Surrogate-model predictions

When the Be_Hf-Y_Hf complex in polar orthorhombic HfO2 is calculated with ML-HSE06, the charge-conserving binding energy for Be_Hf(+1) + Y_Hf(0) → Be_Hf–Y_Hf(+1) is 1.3 eV.